These calculated values have been blurred a little, so none is exact.

Here the shift in the Schottky barrier for electrons for substitutional Ga on Si site 2 (1 Ti, 2 Ge and 2 Si neighbors) in plane 2 of the amorphous Ti0.50(Si,Ge)0.50/Si0.5Ge0.5 interface (sample 2) is given by approximate HSE06 with spin–orbit coupling as about 0.15 eV.
This section concerns the gallium dopant replacing silicon at film site 1, next to 2 Ti and 4 Si atoms, in sample 6 of an amorphous Ti0.50Si0.50 contact to silicon, whose shift in the Schottky barrier for electrons in approximate r²SCAN (VASP, unrelaxed) is 0.1 eV.
Based on approximate r²SCAN (Ansatz, on VASP's structure), the shift in the Schottky barrier for electrons for Sb substituting for Si in the amorphous Ti0.50(Si,Ge)0.50 contact film on Si0.5Ge0.5 (site 22 with 7 Ti, 1 Ge and 1 Si neighbors, wide sample 4) is estimated at about 0.07 eV.
For the shift in the Schottky barrier for electrons of Al for Ge in the film (site 13, with 8 Ti and 1 Si as neighbours) at a contact of amorphous Ti0.50(Si,Ge)0.50 on Si0.5Ge0.5, sample 3, approximate HSE06 with spin–orbit coupling yields 0.0 eV.
Next is the phosphorus dopant replacing silicon at site 2 of atomic plane 4 (coordinated by 4 Si) at the interface between silicon and amorphous Co0.50Si0.50, sample 1, where approximate r²SCAN (VASP, relaxed, k points: 4) puts the shift in the Schottky barrier for electrons at -0.44 eV.
With approximate r²SCAN (VASP, relaxed), the shift in the Schottky barrier for electrons for As for Si in plane 1 (site 4, with 3 Ti and 3 Si as neighbours) at a contact of amorphous Ti0.50Si0.50 on Si, wide sample 1 is about 0.0 eV.
For substitutional S on Si site 2 (4 Si neighbors) in the film of the amorphous Ti0.50Si0.50/Si contact (sample 18), the approximate r²SCAN (VASP, relaxed) shift in the Schottky barrier for electrons is about -0.70 eV.
In the case of Si0.5Ge0.5 contacted by amorphous Ti0.50(Si,Ge)0.50 (wide sample 3) with the Si atom at site 3 of plane 5 (first neighbours: 1 Ge, 3 Si) replaced by Ga, the shift in the Schottky barrier for electrons from approximate r²SCAN (VASP, relaxed) is about 0.4 eV.
For the shift in the Schottky barrier for electrons for the antimony dopant replacing silicon at site 3 of atomic plane 5 (coordinated by 4 Si) at the interface between silicon and amorphous Ni0.50Si0.50, sample 4, the approximate r²SCAN (VASP, relaxed) value is about -1.4 eV.
